formula & symmetry & case & functional & remark & result \\
\hline
Ir(111)–La$_2$SiO$_5$(100) interface & - & - & ML-r2SCAN+rVV10 with HSE06 band edges & - & Schottky barrier to the conduction band 3.47 eV \\
In3Mn on amorphous SiO2 & - & - & ML-r2SCAN meta-GGA & a learned potential made the glass; this method failed a lab check & metal gate effective work function 4.06 eV \\
YAg(SO$_4$)$_2$ & R$\bar{3}$, rhombohedral & - & ML-HSE06 hybrid DFT & - & predicted band gap 5.87 eV \\
niobium arsenide (NbAs) & Pmmn, orthorhombic & - & ML-r2SCAN meta-GGA & - & predicted band gap 0.00 eV \\
YDS (Y$_2$Si$_2$O$_7$) & C2/m, monoclinic & Al on the Si site ($\mathrm{Al_{Si}}$) & ML-HSE06 hybrid DFT & further charges may be stable & (+1/0) CTL above the VBM 0.24 eV \\
Sr$_4$Mg(CN$_2$)$_4$F$_2$ & P2$_1$/c, monoclinic & - & ML-HSE06 hybrid DFT & - & electronic contribution to the dielectric constant 3.10 \\
sodium chromium oxide NaCr$_6$O$_8$ & Fm$\bar{3}$m, cubic & (110) surface plane & ML-r2SCAN meta-GGA & - & work function 3.60 eV \\
cobalt containing dissolved cadmium at 750 kelvin & - & - & ML-r2SCAN meta-GGA & - & Gibbs energy of GB segregation -0.67 eV \\
Li2Ni3Se4 & Fmmm & at 300 K & ML-r2SCAN+rVV10 & - & lattice thermal conductivity κ$_l$ in the absence of isotopic disorder 2.99 W m⁻¹ K⁻¹ \\
niobium tantalum gallium oxide glass (Ta/(Nb+Ta+Ga) = 0.09, Ga/(Nb+Ta+Ga) = 0.08) & - & - & ML-r2SCAN+rVV10 & a learned potential made the glass & ΔE$_{form}$ -2.80 eV atom⁻¹ \\
strontium beryllium oxide SrBe$_3$O$_9$ & P2$_1$/m, monoclinic & (11$\bar{1}$) surface plane & ML-r2SCAN meta-GGA & - & surface energy 0.51 J m⁻² \\
P63/mmc Ti2AlC(0001) on I-42d CuGaS2(101) & - & - & ML-r2SCAN+rVV10 & this method failed a lab check & ideal work of separation (W$_{sep}$) 3.17 J m⁻² \\